Estimated by a model fitted to DFT

ML-estimated r2SCAN+rVV10 run on VIr3(100) (Pm-3m)/Cr5B3(101) (I4/mcm) stack finished: separation work = 6.35 J/m^2
ML-estimated r2SCAN+rVV10 run on Ba2ZnN2(001) (I4/mmm)/PbS(110) (Fm-3m) stack finished: separation work = 0.85 J/m^2
ML-estimated r2SCAN+rVV10 run on CoB(001) (Pnma)/Ba3Nb2O8(01-12) (R-3m) stack (remark: this method failed a lab check: work of separation) finished: separation work = 0.97 J/m^2
ML-estimated r2SCAN+rVV10 run on I4/mcm W5Si3(101) on P21 Te2O5(001) (remark: this method failed a lab check: work of separation) finished: separation work = 2.2 J/m^2
ML-estimated r2SCAN+rVV10 run on Pb(110) (Fm-3m)/BeP2(110) (C2/c) stack (remark: this method failed a lab check: work of separation) finished: separation work = 0.68 J/m^2
ML-estimated r2SCAN+rVV10 run on Ca(001) in contact with Ta-terminated TaN(0001) (tungsten carbide structure) (remark: this method has passed no lab check, and failed one on pairs that react) finished: ideal work of separation (W_sep) = 2.49 J/m^2
ML-estimated r2SCAN+rVV10 run on ZrSi(001) (Cmcm)/RuAl(110) (Pm-3m) stack finished: separation work = 3.75 J/m^2
ML-estimated r2SCAN+rVV10 run on Co(111) (Fm-3m)/Na2S(110) (Fm-3m) stack (remark: this method failed a lab check: work of separation) finished: separation work = 1.11 J/m^2
ML-estimated r2SCAN+rVV10 run on Ce(001) in contact with Al2O3(01−12) (corundum structure) (remark: this method failed a lab check: a work of adhesion's change between two substrates) finished: ideal work of separation (W_sep) = 1.77 J/m^2
ML-estimated r2SCAN+rVV10 run on R-3m KTbS2(10-14) on Pnma LaYO3(001) finished: separation work = 0.96 J/m^2
ML-estimated r2SCAN+rVV10 run on Au(111) on LaOBr(001) (matlockite structure) (remark: this method failed a lab check: a work of adhesion's change between two substrates) finished: ideal work of separation (W_sep) = 0.38 J/m^2
ML-estimated r2SCAN+rVV10 run on Cu(100) (Fm-3m)/Lu2Si2O7(110) (C2/m) stack (remark: this method failed a lab check: work of separation) finished: separation work = 0.92 J/m^2
ML-estimated r2SCAN+rVV10 run on Ni(001) in contact with TiO2(100) (rutile structure) (remark: this method failed a lab check: a work of adhesion's change between two substrates) finished: ideal work of separation (W_sep) = 1.46 J/m^2
ML-estimated r2SCAN+rVV10 run on Fd-3m MgCu2(110) on R-3m PtTe(0001) finished: separation work = 1.62 J/m^2
ML-estimated r2SCAN+rVV10 run on Nb6C5(110) (C2/m)/ZnSe(111)B (F-43m) stack (remark: this method failed a lab check: work of separation) finished: separation work = 2.02 J/m^2
ML-estimated r2SCAN+rVV10 run on Pm-3m YbIn(110) on P6/mmm SrPd5(10-10) finished: separation work = 3.69 J/m^2
ML-estimated r2SCAN+rVV10 run on Co2MnSi(110) (Fm-3m)/NiSb(0001) (P63/mmc) stack finished: separation work = 3.36 J/m^2
ML-estimated r2SCAN+rVV10 run on TaC(100) (Fm-3m)/Cu15Si4(100) (I-43d) stack finished: separation work = 2.36 J/m^2
ML-estimated r2SCAN+rVV10 run on HoTe(100) (Fm-3m)/HfO2(111) (Fm-3m) stack (remark: this method failed a lab check: work of separation) finished: separation work = 0.76 J/m^2
ML-estimated r2SCAN+rVV10 run on MoP(10-10) (P-6m2)/RuO2(101) (P42/mnm) stack finished: separation work = 2.21 J/m^2
ML-estimated r2SCAN+rVV10 run on Fd-3m LuRh2(111) on Pnma TcP3(100) (remark: this method failed a lab check: work of separation) finished: separation work = 3.52 J/m^2
ML-estimated r2SCAN+rVV10 run on P6422 TaSi2(10-11) on P4/mmm FeNi(001) finished: separation work = 4.29 J/m^2
ML-estimated r2SCAN+rVV10 run on Sr2Nb2O7(010) (Cmc21)/KZnF3(100) (Pm-3m) stack finished: separation work = 0.95 J/m^2
ML-estimated r2SCAN+rVV10 run on LaCuO3(01-12) (R-3c)/IrO2(100) (P42/mnm) stack finished: separation work = 2.47 J/m^2
ML-estimated r2SCAN+rVV10 run on NiSi2(111) (Fm-3m)/CoSn2(100) (I4/mcm) stack finished: separation work = 1.56 J/m^2
ML-estimated r2SCAN+rVV10 run on ZrC(100) (Fm-3m)/ZnF2(101) (P42/mnm) stack (remark: this method failed a lab check: work of separation) finished: separation work = 1.21 J/m^2
ML-estimated r2SCAN+rVV10 run on Ti(0001) in contact with Ti-terminated Ti3AlC2(0001) (312 MAX structure) (remark: this method has passed no lab check, and failed one on pairs that react) finished: ideal work of separation (W_sep) = 4.09 J/m^2
ML-estimated r2SCAN+rVV10 run on Xe(100) (Fm-3m)/Sc2Te3(001) (Fddd) stack finished: separation work = 0.17 J/m^2
ML-estimated r2SCAN+rVV10 run on C2/m NbAs2(20-1) on P63/mcm Zr5Si3(10-10) finished: separation work = 3.59 J/m^2
ML-estimated r2SCAN+rVV10 run on Ru7B3(10-10) (P63mc)/TlF3(101) (Pnma) stack (remark: this method failed a lab check: work of separation) finished: separation work = 2.62 J/m^2
ML-estimated r2SCAN+rVV10 run on Cr(110) in contact with Si-terminated CoSi(111) (FeSi structure) (remark: this method has passed no lab check, and failed one on pairs that react) finished: ideal work of separation (W_sep) = 3.93 J/m^2
ML-estimated r2SCAN+rVV10 run on CsPbCl3(110) (Pm-3m)/CaH2(011) (Pnma) stack finished: separation work = 0.67 J/m^2